{"compound": "triclinic As4O10Sr", "space_group": "P-1", "method": "ML-r²SCAN+U", "T_Debye [K]": 365}